Surrogate-model predictions

Crystal  Theory  Remark  Work of separation [J/m²]
YPt₃(111) on top of ScNi₂(100)  surrogate r2SCAN+rVV10  -  3.7
YGe(010) on top of Pb₂ZrTiO₆(110) [perovskite (100)]  surrogate r2SCAN+rVV10  this method failed a lab check: work of separation  2.8
NdS(100) on top of AlTaO₄(010)  surrogate r2SCAN+rVV10  this method failed a lab check: work of separation  1.1
TaMoN(001) on top of CoSn(101̄0)  surrogate r2SCAN+rVV10  -  1.9